Output of a DFT surrogate for known or invented materials.

compound; symmetry; method; spacing between the uppermost valence band and the next one of like spin [eV]
Nd3Ir3PdF23; P21/c; ML-r2SCAN; 0.001